These notes report only estimates from a machine-learned model of what the named methods would give, not calculations or measurements. Some random noise has been added.

The complex binding energy for neutral defects (positive means attraction) obtained with ML-HSE06 for a nearest-neighbor Zn_i–Te_Ge pair in diamond-cubic germanium (Fd-3m) is 0.67 eV.
The value we adopt for the ML-r2SCAN interfacial segregation energy of the gallium-on-Ge substitution at the junction of Hf3Rh5 and Ge (001) (remark: an idealized interface) is -0.9 eV.
The binding energy Eb for neutral defects (isolated defects minus complex) for the hafnium-tellurium pair (Hf_Ge–Te_Ge) in diamond-cubic Ge (Fd-3m), according to ML-HSE06, is 1.7 eV.
We report the ML-r2SCAN+rVV10 work of separation (relaxed, with the impurity staying on whichever surface gives the lower energy) for TaSi2 (0001) covered first with 1.4e15 fluorine atoms per square centimetre and then with Cu (111) (remark: this method has passed no lab check, and failed one on pairs that react) as 1.4 J/m2.
The interfacial work of separation (both surfaces relaxed, impurity retained by the one that binds it more strongly) that ML-r2SCAN+rVV10 assigns to the interface between Al (111) and MgB-terminated MgB2 (10-14) containing 5.8e14 atoms/cm² of oxygen (remark: this method has passed no lab check, and failed one on pairs that react) is about 1.8 J/m2.
The table lists the ML-r2SCAN interfacial work of separation (both surfaces relaxed, impurity retained by the one that binds it more strongly) for a layer of Cu (111) on a substrate of Sc-terminated ScB2 (0001) with 10.4 fluorine atoms per square nanometre sandwiched between them (remark: not checked against measurements) as 0.3 J/m2.
Within ML-HSE06, the interstitial-to-cluster binding energy for Ge containing a single molybdenum interstitial attached to a vacant site bordered by four Be in substitutional positions (remark: all defects neutral) comes to 1.4 eV.
Here the relaxed adhesion energy (work per area to split the interface, minimized over which surface keeps the impurity) for the Pd (111)/WC-terminated W2C (110) boundary decorated with boron at 3.3 atoms per nm² (remark: this method has passed no lab check, and failed one on pairs that react) is given by ML-r2SCAN+rVV10 as 3.55 J/m2.
For a system consisting of an overlayer of Ag (111) on Si2N2O (010) with chlorine at an areal density of 9.3 nm^-2 at the buried interface (remark: not checked against measurements), the ML-r2SCAN impurity-modified work of separation is 0.55 J/m2.
Q: What is the ML-HSE06 association energy (positive means attraction) for neutral pair from neutral constituents for the Zn_{Zr}–Hf_{Zr} complex in baddeleyite (zirconia)? A: 0.2 eV.
Entry for Sr on Si's site next to interstitial B in diamond cubic Si (Fd-3m): ML-HSE06 pairing energy (positive = bound) for neutral pair from neutral constituents = 3.6 eV.
The predicted relaxed work of adhesion for the Cd (0001)/B-terminated Mo2B (001) boundary decorated with sulfur at a coverage of 0.53 ML (remark: this method has passed no lab check, and failed one on pairs that react), using ML-r2SCAN+rVV10, is 0.8 J/m2.
What does ML-r2SCAN give for the dopant segregation energy of beryllium on a host lattice site at the junction of TaSi2 (CrSi2 type) and Ge (111) (remark: an idealized interface)? -0.7 eV.
Applied to a film of Fe (110) on BaO-terminated BaTiO3 (001) with chlorine at a coverage of 1/3 ML at the interface (remark: this method failed a lab check: a work of adhesion's change between two substrates), ML-r2SCAN+rVV10 gives the relaxed separation work as about 0.3 J/m2.
In the case of interstitial chromium bound to the vacancy-dopant cluster Mg2V in silicon-I, the capture energy (drop in energy on adding one neutral interstitial to the neutral cluster) from ML-HSE06 is 2.0 eV.
Note on Pd (001) on polar orthorhombic hafnia-structured ZrO2 (110) with a sheet density of 1.3e15 carbon atoms per cm² where the two meet (remark: not checked against measurements): relaxed work of separation (impurity left on the energetically preferred surface) with ML-r2SCAN is 0.9 J/m2.
We consider the Mg-Sc pair (Mg_Si–Sc_Si) in zinc-blende SiGe (F-43m, an ordered alloy), for which the ML-HSE06 binding energy E_b (neutral pair from neutral constituents, positive = bound) is 0.1 eV.
The ML-HSE06 value of the trap binding energy (last interstitial only, all species neutral, positive if trapped) for the zinc interstitial bound to the TeV cluster in diamond cubic Si is 4.9 eV.
